Machine-learning estimates, not calculations

estimated r²SCAN+rVV10 predicts that P6/mmm SrAg5(0001) on P4/mcc TaTe4(100) has an ideal work of separation (W_sep) of 1.2 J/m^2.